- CsRh14Te2 (P4/mmm): ML-r2SCAN+rVV10 modulus of rigidity 53 GPa
- cubic erbium trihydride: ML-r²SCAN modulus of rigidity 45.7 GPa
- Pd2RhAs6 (Pca21): ML-r²SCAN modulus of rigidity 67 GPa
- C14H11F6N2OP (P-1): ML-r2SCAN+rVV10 modulus of rigidity 5.8 GPa